Surrogate-model predictions

| Compound | Symmetry | Case | Method | Result |
|---|---|---|---|---|
| bulk 2H-MoS2 | - | complex of Ga substituting for Mo and Ca occupying one Mo site at nearest-neighbour separation | surrogate HSE06 | binding energy of the -1 complex 0.99 eV |
| germanium | - | nearest-neighbour pair of Ti at a site normally held by Ge and In occupying one Ge site | ML-HSE06 | binding energy (positive if they attract) (between neutral defects) 0.02 eV |
| bulk 2H-WSe2 | - | H_i defect adjacent to the K interstitial | ML-estimated HSE06 | binding energy for H_i(+1) + K_i(+1) → H_i–K_i(+2) -0.3 eV |
| bixbyite Sc2O3 | - | Sc at a site normally held by O paired with In substituting for Sc at nearest-neighbour distance | estimated HSE06 | binding energy with pair and constituents neutral 1.01 eV |
| α-quartz SiO2 | - | vacancy of O next to interstitial Cu | estimated HSE06 | binding energy (positive if they attract) (v_O(+2) + Cu_i(+1) → v_O–Cu_i(+3)) -1.45 eV |
| zinc-blende ZnSe | - | nearest-neighbour configuration of the Sn-on-Zn substitution and the Cu-on-Zn substitution | ML-predicted HSE06 | binding energy (positive if they attract) (between neutral defects) 1.53 eV |
| zinc-blende GaSb | - | Mg occupying one Ga site and one Sr atom in place of a host Ga atom on neighbouring sites | ML-estimated HSE06 | binding energy with the Fermi level at mid-gap -0.22 eV |
| cuprite Cu2O | - | tantalum substituting for copper paired with a vacancy on the oxygen site | ML-estimated HSE06 | stabilization energy of the pair in Ta_Cu(0) + v_O(0) → Ta_Cu–v_O(0) 0.29 eV |
| zinc-blende CdTe | F-43m | C_Cd-C_i complex | estimated HSE06 | binding energy (positive if they attract) (C_Cd(0) + C_i(0) → C_Cd–C_i(0)) 1.7 eV |
| silicon | - | Mn_i-Mn_i pair | ML-predicted HSE06 | binding energy (positive if they attract) (Mn_i(0) + Mn_i(+1) → Mn_i–Mn_i(+1)) 1.04 eV |
| α-Al2O3 | - | K_Al-Be_i pair | surrogate HSE06 | binding energy of the pair in charge state +1 1.76 eV |
| beta-Ga2O3 | C2/m | Sc at a site normally held by Ga with interstitial Li as its nearest neighbour | ML-predicted HSE06 | stabilization energy of the pair in Sc_Ga(0) + Li_i(+1) → Sc_Ga–Li_i(+1) 0.06 eV |
| rutile GeO2 | - | nearest-neighbour pair of the Li-on-Ge substitution and the C interstitial | estimated HSE06 | neutral binding energy 7.29 eV |
| 4H-SiC | - | first-neighbour pair formed by one F atom in an interstitial position and the B_Si substitutional defect | ML-HSE06 | energy lowering upon pairing, B_Si(-1) + F_i(-1) → B_Si–F_i(-2) -0.52 eV |
| rhombohedral perovskite LaAlO3 | - | Cu_Al-Ge_La complex | ML-predicted HSE06 | energy lowering upon pairing, Cu_Al(+2) + Ge_La(+1) → Cu_Al–Ge_La(+3) 0.32 eV |
| hexagonal La2O3 | - | Mo_La substitutional defect immediately neighbouring the Sn-on-La substitution | ML-HSE06 | binding energy of the pair in charge state 0 0.47 eV |
| zinc-blende GaP | F-43m | complex of the Be-on-Ga substitution and the S_P substitutional defect at nearest-neighbour separation | ML-HSE06 | binding energy (positive if they attract) (between neutral defects) 2.86 eV |
| anatase TiO2 | I41/amd | Fe_Ti-Li_i complex | ML-predicted HSE06 | association energy for Fe_Ti(+1) + Li_i(+1) → Fe_Ti–Li_i(+2) 0.03 eV |
| monoclinic HfO2 | P21/c | complex of sulfur at an oxygen site and a potassium atom at an interstitial site | surrogate HSE06 | energy gain upon S_O(0) + K_i(-1) → S_O–K_i(-1) 0.51 eV |
| monoclinic ZrO2 | P21/c | nearest-neighbor pair of a W atom occupying a Zr site and a Sr atom occupying a Zr site | ML-predicted HSE06 | binding energy (positive if they attract) (Sr_Zr(-2) + W_Zr(0) → Sr_Zr–W_Zr(-2)) 0.18 eV |
| rutile SnO2 | - | Mn_Sn substitution paired with interstitial H | surrogate HSE06 | pair binding energy (Mn_Sn(0) + H_i(+1) → Mn_Sn–H_i(+1)) 0.18 eV |
| wurtzite GaN | P63mc | Y on Ga's site next to interstitial N | ML-HSE06 | neutral complex dissociation energy 0.32 eV |
| wurtzite ZnO | - | Se occupying one O site adjacent to the Zn interstitial | surrogate HSE06 | binding energy (positive if they attract) (Se_O(0) + Zn_i(+2) → Se_O–Zn_i(+2)) 0.29 eV |
| crystalline InGaZnO4, with Ga and Zn ordered in rows | - | Sc_In-Co_i complex | ML-estimated HSE06 | binding energy of the complex formed via Sc_In(0) + Co_i(+1) → Sc_In–Co_i(+1) 0.12 eV |
| bixbyite Y2O3 | - | Al_Y-C_Y pair | estimated HSE06 | stabilization energy of the pair in Al_Y(0) + C_Y(-1) → Al_Y–C_Y(-1) 0.96 eV |
| c-BAs | - | La on B's site next to Si on As's site | ML-estimated HSE06 | charge-conserving binding energy for La_B(0) + Si_As(-1) + 2 h⁺ → La_B–Si_As(+1) 0.4 eV |
| Hf0.5Zr0.5O2 in hafnia's polar orthorhombic form, with Hf and Zr in alternate (001) planes | - | Y-on-Zr substitution immediately neighbouring the N-on-O substitution | ML-predicted HSE06 | complex binding energy for total charge +1 0.43 eV |
| fluorite CaF2 | - | phosphorus at a calcium site paired with a calcium vacancy | ML-HSE06 | pair binding energy at total charge -1 1.13 eV |
| wurtzite BeO | P63mc | Zr on Be's site next to interstitial Fe | estimated HSE06 | binding energy (positive if they attract) (Zr_Be(+2) + Fe_i(+2) → Zr_Be–Fe_i(+4)) -2.33 eV |
| zinc-blende GaAs | - | 1NN complex of an interstitial Na atom with Ca occupying one Ga site | estimated HSE06 | binding energy in the neutral charge state 1.79 eV |
| C | Fd-3m | vacancy of C next to interstitial vanadium (V, which isn't a vacancy) | estimated HSE | binding energy for V_C^{2-} + vanadium_i^{0} → (V_C–vanadium_i)^{2-} (positive if bound) 7.7 eV |
| zircon (ZrSiO4) | - | Mg_Si-Ti_Zr pair | surrogate HSE06 | pair binding energy for a Fermi level at the valence band's top 0.38 eV |